Li4NiGe3PtS4 in #123
functional: ML-DFT-r2SCAN
incompressibility: 74 GPa

Fe-Cu compound FeCu in #12
functional: ML-DFT-r2SCAN
remark: without LO-TO splitting
maximum zone-center phonon frequency (no LO-TO splitting): 283 cm-1

Na3B2As4 in #15, arsenic vacancy (V(As))
functional: ML-DD-RSH-CAM
remark: further charges may be stable
trap level Et − Ev (+/0): 1.12 eV

CaY2B4Os4Pd3 in #10
functional: ML-DFT-PBEsol
bulk resistivity at room temperature: 39.8 μΩ-cm

amorphous Si59Y29Sr12 oxide
functional: ML-DFT-r2SCAN
remark: a learned potential made the glass
estimated electronic gap counting tail states: 4.62 eV

barium rhodium arsenide (Ba4RhAs) in #14, (101) face
functional: ML-DFT-r2SCAN
vacuum work function: 2.20 eV

Zr-Pd-Hg compound ZrPdHg in #189
functional: ML-DFT-PBEsol
bulk resistivity at room temperature: 78 μΩ-cm

amorphous Zn-N-B-H (38 at.% N, 16 at.% B and 7 at.% H, balance Zn, mass density 2.353 g cm⁻³)
functional: ML-r²SCAN+rVV10
remark: a learned potential made the glass
Young's modulus (Y): 137 GPa

amorphous Al57Ti43 oxide
functional: ML-r²SCAN with HSE06's shift
remark: a learned potential made the glass; this method failed a lab check
estimated optical band gap (Tauc): 4.23 eV

Pd-Au-In compound Pd4Au3In in #123, (111) face
functional: ML-DFT-r2SCAN
vacuum work function: 4.85 eV

I4/mmm TiAl3(001) on P41212 SiO2(001)
functional: ML-r²SCAN+rVV10 with HSE06 band edges
remark: this method failed a lab check
n-type SBH: 2.79 eV

terbium chromium oxide (Tb2Cr3O12) in #198
functional: ML-DFT-HSE06
remark: 4f levels left out
estimated bandgap: 4.04 eV